# Output of a DFT surrogate

At the ML-r²SCAN+rVV10 level, amorphous As₄₄Ge₁₃Te₄₃ (remark: a learned potential made the glass) shows an elastic modulus (E) of 22 GPa.
At the ML-DFT-r2SCAN level, the (0001) face of YNbSi₄ [P6/mmm, hexagonal] shows a WF of 3.3 eV.
According to ML-r²SCAN with HSE06's shift, amorphous W73Li18Y9 oxide (remark: a learned potential made the glass; this method failed a lab check) has a predicted optical gap E_opt from Tauc extrapolation of 4.2 eV.
According to ML-r²SCAN+rVV10, Cs₄HBr₂F [P2/m, monoclinic] has a bulk modulus of 15 GPa.
At the ML-DFT-HSE06 level, As on Ga's site in Ga4P3As [P-43m] (remark: further charges may be stable) shows a charge-state transition level (+/0) referenced to the VBM of 1.0 eV.
At the ML-r²SCAN with HSE06 band edges level, the C_Bi defect in DyBi₂O₄I [P4/mmm, tetragonal] (remark: further charges may be stable; 4f levels left out) shows an acceptor ionization energy (0/-) of 1.3 eV.
According to ML-r²SCANh, NaTaO3 [C2] has an ε(0) of 29.
At the ML-r²SCAN+rVV10 level, the Pb(111)–1L Sb₂Te₃ interface shows an unrelaxed separation energy per unit area of 0.4 J/m^2.
At the ML-r²SCAN with HSE06's shift level, amorphous Ga₁₀Se₅₈S₃₂ (remark: a learned potential made the glass; this method failed a lab check) shows a predicted optical gap E_opt from Tauc extrapolation of 1.5 eV.
According to ML-r²SCAN+rVV10, the (100) surface of NaPN2 [I-42d] has a VBM depth below vacuum of 4.9 eV.
At the ML-r²SCAN+rVV10 with HSE06 band edges level, P63/mmc Cd(10-11) on P-3m1 BaMg2As2(0001) (remark: this method failed a lab check) shows a barrier height Φ_Bn of 0.6 eV.
At the ML-r²SCAN+U level, the (011̄8) face of InCr₂Rh₂O₃F₉ [R32, rhombohedral] shows an E_surf of 1.1 J/m^2.
According to ML-DFT-r2SCAN, the (130) surface of Cd5Na [Cmmm] has a WF of 3.5 eV.
At the ML-DFT-r2SCAN level, IZn5 [P6/mmm] shows a predicted bandgap energy of 0.0 eV.
According to ML-RPBE, the (116) face of NpAu₂Si₂ [I4/mmm, tetragonal] has a RPBE-calculated carbon adsorption energy ΔE_C* of 2.8 eV.
At the ML-r²SCAN+rVV10 with HSE06 band edges level, Pna2₁ BiInO₃(100) on an I4̄2d CuInSe₂(101) substrate shows a valence-band offset (film minus the substrate) of -1.8 eV.
At the ML-DFT-r2SCAN level, amorphous 91.3SiO₂-8.7Al₂O₃ (mol%) (remark: a learned potential made the glass) shows a predicted E_g (with band tails) of 5.1 eV.
At the ML-r²SCAN+U+rVV10 and HSE06 level, MnInF₃ [P1̄, triclinic] shows an optical dielectric constant of 3.9.
According to ML-r²SCAN with HSE06's shift, amorphous 62SiO₂-31BaO-7P₂O₅ (mol%) (remark: a learned potential made the glass; this method failed a lab check) has a predicted optical gap E_opt from Tauc extrapolation of 6.5 eV.
At the ML-r²SCAN+rVV10 with HSE06 band edges level, Fm-3m LiCl(100) on I-42d CuInTe2(001) shows a valence-band offset (film minus the substrate) of -2.3 eV.
According to ML-r²SCAN+rVV10, AsH₈C₁₂Br₄NCl₂ [P2₁/c, monoclinic] (remark: without LO-TO splitting) has a highest phonon wavenumber at q = 0 (without LO–TO splitting) of 3088 cm⁻¹.
According to ML-DFT-HSE06, Ca₃SrU₂O₉ [P1̄, triclinic] has a predicted bandgap energy of 3.6 eV.
At the ML-DFT-r2SCAN level, Rh₃Ni on an a-Al₂O₃ substrate, with 2 interfacial O atoms per nm² (remark: a learned potential made the glass; this method failed a lab check) shows an effective work function of 5.2 eV.
According to ML-DD-RSH-CAM, the Nb_In defect in InAsSe₃ [C2/m, monoclinic] (remark: further charges may be stable) has an acceptor ionization energy (0/-) of 1.1 eV.
According to ML-DFT-r2SCAN, Mg9AlCu4Hg2Ir2Pd4 [P4/nmm] has a formation energy from the elements of -0.4 eV/atom.
At the ML-DFT-r2SCAN level, the (116) face of Zr₂CO [I4₁/amd, tetragonal] shows a WF of 2.3 eV.
According to ML-r²SCAN with HSE06 band edges, As on Ca's site in LiCaAs [F-43m] (remark: further charges may be stable) has an acceptor ionization energy (0/-) of 1.4 eV.
According to ML-r²SCAN+rVV10, amorphous Sr48N40Li9P3 oxide (remark: a learned potential made the glass) has an elastic modulus (E) of 43 GPa.
According to ML-r²SCAN+rVV10, amorphous Hf₀.₆₉Al₀.₃₁O₀.₈₁N₀.₆₉ (remark: a learned potential made the glass) has a density of 8.4 g cm⁻³.
According to ML-DFT-r2SCAN, CaNbB₄ [Cmce, orthorhombic] has a shear modulus G of 171 GPa.
At the ML-r²SCAN+rVV10 with HSE06 band edges level, the F_O defect in LiPr₂SbO₆ [P2₁/c, monoclinic] (remark: further charges may be stable; 4f levels left out) shows a charge-state transition level (+/0) referenced to the VBM of 4.4 eV.
At the ML-r²SCAN+rVV10 with HSE06 band edges level, a Fm3̄m YH₂(110)/P2/c InTaO₄(010) stack (remark: this method failed a lab check) shows a barrier height Φ_Bn of 1.0 eV.